Rough figures, taken from calculations and perturbed at random

The Mg_Si substitutional defect and C occupying one Si site on neighbouring sites in α-quartz SiO2 was studied in approximate HSE06 (remark: C_Si–Mg_Si can rearrange into a lower defect), where its position of the -1/-2 level above the VBM equals 3.45 eV.

The N_O-Zr_In complex in bixbyite In2O3 was studied in approximate HSE06 (remark: N_O–Zr_In(+5) may not be converged; N_O–Zr_In(+3) has rearranged away from the named sites), where its +5/+3 level, VBM-referenced equals 1.04 eV.

Within approximate HSE06, the C_O-Ta_Hf complex in polar orthorhombic HfO2 (remark: some electrons of C_O–Ta_Hf(-5) may be the host's own; C_O–Ta_Hf(-5) may not be converged; some electrons of C_O–Ta_Hf(-7) may be the host's own; C_O–Ta_Hf(-7) may not be converged) is found to have a E(-5/-7) − E_VBM of 5.88 eV.

The 1NN complex of the B_C substitutional defect with P occupying one Si site in 4H-SiC was studied in approximate HSE06, where its (+1/0) level measured from the valence band maximum equals 0.14 eV.

An O atom at an interstitial site beside Si substituting for Hf in Hf0.5Zr0.5O2 in hafnia's polar orthorhombic form, with Hf and Zr in alternate (001) planes was studied in approximate HSE06 (remark: some electrons of Si_Hf–O_i(-4) may be the host's own; Si_Hf–O_i(-4) may not be converged), where its -2/-4 level, VBM-referenced equals 5.42 eV.

The nearest-neighbour pair of Ti at a site normally held by Si and a vacant Si site in beta-Si3N4 (space group P63/m) was studied in approximate HSE06 (remark: the host may rearrange around Ti_Si–v_Si(-1); the host may rearrange around Ti_Si–v_Si(-2); Ti_Si–v_Si can rearrange into a lower defect), where its transition level for -1/-2 relative to the VBM equals 1.41 eV.

Within approximate HSE06, Si occupying one Ge site and the Ge vacancy side by side in germanium is found to have a -2/-3 level relative to the VBM of 0.27 eV.

S substituting for Si immediately neighbouring substitutional Au on the Si site in diamond cubic Si (space group Fd-3m) was studied in approximate HSE06, where its 0/-1 level, VBM-referenced equals 0.84 eV.

Si vacancy in HfSiO4 (space group I41/amd) was studied in approximate HSE06 (remark: v_Si(0) can rearrange into a lower defect; v_Si can rearrange into a lower defect), where its ε(0/-1) − E_V equals 2.06 eV.

A complex of carbon at an oxygen site and a hydrogen interstitial in β-Ga2O3 was studied in approximate HSE06, where its location of ε(+3/+1) above the valence band edge equals 2.1 eV.

Within approximate HSE06, a complex of substitutional C on the Al sublattice and a Cl atom occupying an O site in α-Al2O3 (space group R-3c) (remark: C_Al–Cl_O(-3) has rearranged away from the named sites; C_Al–Cl_O(-4) can rearrange into a lower defect; C_Al–Cl_O(-4) has rearranged away from the named sites; C_Al–Cl_O(-4) may not be converged; C_Al–Cl_O can rearrange into a lower defect) is found to have a transition level above valence band (-3/-4) of 7.09 eV.

Within approximate HSE06, the nearest-neighbour configuration of the Al-on-Si substitution and C substituting for N in Si2N2O (space group Cmc21) is found to have a transition level above valence band (-1/-2) of 3.38 eV.

Cl on the O sublattice in the first coordination shell of the Sc_Zr substitutional defect in monoclinic ZrO2 (space group P21/c) was studied in approximate HSE06, where its 0/-1 level relative to the VBM equals 4.99 eV.

Within approximate HSE06, Li on Ga's site next to Si on Ga's site in wurtzite GaN is found to have an energy of the 0/-1 transition above the valence band top of 1.05 eV.

Within approximate HSE06, the H interstitial and N at a site normally held by As on neighbouring sites in zinc-blende GaAs (remark: the host may rearrange around N_As–H_i(-1)) is found to have a 0/-1 level relative to the VBM of 0.8 eV.

Within approximate HSE06, a complex of a vacancy left by a missing O atom and Al substituting for Sc at nearest-neighbour separation in cubic Sc2O3 (space group Ia-3) is found to have a +1/0 level, VBM-referenced of 4.6 eV.

Within approximate HSE06, an O interstitial beside substitutional W on the In sublattice in crystalline InGaZnO4, with Ga and Zn ordered in rows is found to have a +3/+1 ionization level above the VBM of 1.61 eV.

Within approximate HSE06, a single O vacancy immediately neighbouring a single La atom replacing Zr in ZrSiO4 (space group I41/amd) is found to have a E(-1/-2) − E_VBM of 5.98 eV.

The nearest-neighbour configuration of one Hf atom in place of a host La atom and a single O vacancy in hexagonal La2O3 (space group P-3m1) was studied in approximate HSE06, where its transition level for -2/-3 relative to the VBM equals 4.74 eV.

Within approximate HSE06, substitutional C on the N site with a single Zr atom replacing Al as its nearest neighbour in wurtzite AlN (space group P63mc) is found to have a ε(+1/0) − E_V of 0.89 eV.

Within approximate HSE06, a complex of Sc substituting for Mg and one B atom in place of a host Mg atom at nearest-neighbour separation in MgO (space group Fm-3m) is found to have a 0/-1 ionization level above the VBM of 5.75 eV.

Within approximate HSE06, a vacancy of B next to a vacancy of N in h-BN (space group P63/mmc) (remark: the host may rearrange around v_B–v_N(+1)) is found to have a (+1/0) level measured from the valence band maximum of 0.55 eV.

F in place of one O atom next to a vacancy on the O site in rhombohedral LaAlO3 was studied in approximate HSE06, where its +3/+2 charge-state transition energy above the VBM equals 3.98 eV.

Within approximate HSE06, an extra, interstitial H atom paired with a H atom at an interstitial site in zinc-blende AlAs (space group F-43m) (remark: at or just beyond a band edge in HSE06) is found to have a transition level above valence band (0/-2) of 2.71 eV.

The Ga_Si-Ga_Si pair in zinc-blende SiGe (space group F-43m) (an ordered alloy) was studied in approximate HSE06, where its -1/-2 level relative to the VBM equals 0.76 eV.

The nearest-neighbour configuration of Zr occupying one Y site and substitutional F on the O site in bixbyite Y2O3 was studied in approximate HSE06, where its energy of the +2/+1 transition above the valence band top equals 4.36 eV.